# ML estimates

Q: What does ML-r2SCAN+U give for triclinic Ag3Cu8AuO6 in P-1, triclinic (at 300 K)?
A: The κ_lat without phonon-isotope scattering is 1.13 W/m·K.